Surrogate-model predictions

film of CoAl(110) [Pm-3m] on YB4(110) [P4/mbm]
functional: ML-predicted r2SCAN+rVV10
work of separation: 3.66 J m-2

P63/mmc Ti(0001) on Fm-3m PbTe(110)
functional: ML-predicted r2SCAN+rVV10
remark: this method failed a lab check: work of separation
work of separation: 2.05 J m-2

P4/nmm NdSF(001) on Pbca ZnSb(100)
functional: ML-predicted r2SCAN+rVV10
work of separation: 0.52 J m-2

Rh(111) in contact with Nb-ended aluminium diboride-type NbB2(0001)
functional: ML-predicted r2SCAN+rVV10
remark: this method has passed no lab check, and failed one on pairs that react
work of separation: 6.22 J m-2

film of CoPt(100) [P4/mmm] on ScB2(11-20) [P6/mmm]
functional: ML-predicted r2SCAN+rVV10
work of separation: 4.61 J m-2

film of SrPd2(100) [Fd-3m] on Na(100) [Im-3m]
functional: ML-predicted r2SCAN+rVV10
work of separation: 1.2 J m-2

film of FeP2(101) [Pnnm] on Cu2WS4(001) [I-42m]
functional: ML-predicted r2SCAN+rVV10
work of separation: 0.69 J m-2

film of Ba2Nb5O9(001) [P4/mmm] on Ir3Si(001) [I4/mcm]
functional: ML-predicted r2SCAN+rVV10
work of separation: 2.28 J m-2

film of IrGe4(10-11) [P3_121] on TaRu(101) [P4/mmm]
functional: ML-predicted r2SCAN+rVV10
work of separation: 3.35 J m-2

Ba(110) in contact with HfO2(001) (tetragonal zirconia type)
functional: ML-predicted r2SCAN+rVV10
remark: this method failed a lab check: a work of adhesion's change between two substrates
work of separation: 1.27 J m-2

Fm-3m CoSi2(111) on I4/mcm Ta2Si(112)
functional: ML-predicted r2SCAN+rVV10
work of separation: 3.79 J m-2

film of Pb(100) [Fm-3m] on Nb3Pt(110) [Pm-3n]
functional: ML-predicted r2SCAN+rVV10
work of separation: 2.54 J m-2

Fd-3m HfMo2(111) on R-3m B6P(01-12)
functional: ML-predicted r2SCAN+rVV10
remark: this method failed a lab check: work of separation
work of separation: 4.57 J m-2

film of YB12(100) [Fm-3m] on SnO(001) [P4/nmm]
functional: ML-predicted r2SCAN+rVV10
remark: this method failed a lab check: work of separation
work of separation: 1.27 J m-2

film of LaPb3(100) [Pm-3m] on Sr(10-10) [P6_3/mmc]
functional: ML-predicted r2SCAN+rVV10
work of separation: 1.43 J m-2

film of Sr2In2O5(100) [Ima2] on ZnGa2Te4(100) [I-4]
functional: ML-predicted r2SCAN+rVV10
work of separation: 1 J m-2